NPtSeY3 in P-3m1
functional: ML-DFT-r2SCAN
Poisson ratio: 0.293

BaCa4Ga5Sn in P-6m2
functional: ML-DFT-r2SCAN
ρλ: 37.2 ×10⁻¹⁶ Ω m²